Compound & Symmetry & Method & Remark & top zone-centre optical mode [cm^-1] \\
\hline
ZnPt$_{3}$Y$_{2}$ & Fmmm & ML-DFT (r2SCAN) & without LO-TO splitting & 229 \\